Estimates for ideal, clean interfaces

At the ML-r2SCAN+rVV10 level, InS(010) with a hexagonal Co(0001) overlayer (remark: this method failed a lab check: work of separation) shows a work of interfacial separation of 2.51 J/m2.

According to ML-r2SCAN+rVV10, TiIr3(111) with a Mo5Ge3(101) overlayer has a work of interfacial separation of 4.63 J/m2.

According to ML-r2SCAN+rVV10, SrO(100) with a BiOBr(001) overlayer has a work of interfacial separation of 0.35 J/m2.

According to ML-r2SCAN+rVV10, InP(100) with an Ir2P(100) overlayer (remark: this method failed a lab check: work of separation) has a work of interfacial separation of 3.98 J/m2.

At the ML-r2SCAN+rVV10 level, R-3 ZnSnF6(01-12) on Fm-3m ZrO2(110) shows a work of interfacial separation of 0.87 J/m2.

At the ML-r2SCAN+rVV10 level, TiTc(111) with a TiRe(111) overlayer shows a work of interfacial separation of 8.31 J/m2.

According to ML-r2SCAN+rVV10, MgB2(10-11) with a Ru(10-11) overlayer has a work of interfacial separation of 4.33 J/m2.

At the ML-r2SCAN+rVV10 level, ErAuSn(110) with a CoAl(110) overlayer (remark: this method failed a lab check: work of separation) shows a work of interfacial separation of 2.87 J/m2.

At the ML-r2SCAN+rVV10 level, Fm-3m TiN(100) on Imm2 Cu2SnTe3(010) shows a work of interfacial separation of 0.64 J/m2.

At the ML-r2SCAN+rVV10 level, ZnSe(111)B with an AlB2-type YSi2(11-20) overlayer (remark: this method failed a lab check: work of separation) shows a work of interfacial separation of 1.19 J/m2.

At the ML-r2SCAN+rVV10 level, VIr3(100) with a Ti3AlC2(0001) overlayer shows a work of interfacial separation of 6.34 J/m2.

At the ML-r2SCAN+rVV10 level, ZrB12(111) with a Ca(111) overlayer shows a work of interfacial separation of 3.39 J/m2.

At the ML-r2SCAN+rVV10 level, SrP(10-10) with a NbO(110) overlayer (remark: this method failed a lab check: work of separation) shows a work of interfacial separation of 1.6 J/m2.

According to ML-r2SCAN+rVV10, PtGe2(101) with a Na(110) overlayer has a work of interfacial separation of 1.42 J/m2.

According to ML-r2SCAN+rVV10, SrMg2Bi2(0001) with a Zr5Ge3(0001) overlayer (remark: this method failed a lab check: work of separation) has a work of interfacial separation of 2.27 J/m2.

According to ML-r2SCAN+rVV10, NbSe2(0001) with a MnAs(10-10) overlayer has a work of interfacial separation of 0.46 J/m2.

At the ML-r2SCAN+rVV10 level, a Rh(001) coating on caesium chloride-type RuSi(110) (remark: this method has passed no lab check, and failed one on pairs that react) shows a work of separation (WoS) of 4.52 J/m2.

At the ML-r2SCAN+rVV10 level, ZnAl2S4(100) with a Co2B(211) overlayer (remark: this method failed a lab check: work of separation) shows a work of interfacial separation of 1.66 J/m2.

At the ML-r2SCAN+rVV10 level, Sr2ZnN2(001) with a SmSF(001) overlayer shows a work of interfacial separation of 1.03 J/m2.

At the ML-r2SCAN+rVV10 level, HfSiS(001) with a TaO2(110) overlayer shows a work of interfacial separation of 0.7 J/m2.

According to ML-r2SCAN+rVV10, ScAs(100) with a V3B2(201) overlayer has a work of interfacial separation of 2.33 J/m2.

According to ML-r2SCAN+rVV10, FePt(101) with a V2C(111) overlayer has a work of interfacial separation of 3.84 J/m2.

According to ML-r2SCAN+rVV10, InAs(100) with a CuAlTe2(001) overlayer has a work of interfacial separation of 1.78 J/m2.

At the ML-r2SCAN+rVV10 level, a Ba(110) coating on ZrO2(111) (baddeleyite type) (remark: this method failed a lab check: a work of adhesion's change between two substrates) shows a work of separation (WoS) of 0.96 J/m2.

According to ML-r2SCAN+rVV10, PbSe(110) with a Mg(10-11) overlayer (remark: this method failed a lab check: work of separation) has a work of interfacial separation of 0.9 J/m2.

At the ML-r2SCAN+rVV10 level, LaCuO2(11-20) with a PdSi(101) overlayer (remark: this method failed a lab check: work of separation) shows a work of interfacial separation of 0.98 J/m2.

At the ML-r2SCAN+rVV10 level, monoclinic HfO2(10-1) with a PaIr3(110) overlayer (remark: this method failed a lab check: work of separation) shows a work of interfacial separation of 1.9 J/m2.

At the ML-r2SCAN+rVV10 level, Pm-3m YZn(110) on R-3m RbNdS2(10-14) (remark: this method failed a lab check: work of separation) shows a work of interfacial separation of 0.86 J/m2.

According to ML-r2SCAN+rVV10, NdN(100) with a HfO2(001) (Pbca) overlayer has a work of interfacial separation of 1.89 J/m2.

At the ML-r2SCAN+rVV10 level, HoMg(100) with a NbAu2(10-10) overlayer shows a work of interfacial separation of 3.75 J/m2.

According to ML-r2SCAN+rVV10, Mg2Ge(110) with a Be2C(111) overlayer has a work of interfacial separation of 0.53 J/m2.

According to ML-r2SCAN+rVV10, NiSb(10-10) with a Sr3SnO(100) overlayer has a work of interfacial separation of 1.52 J/m2.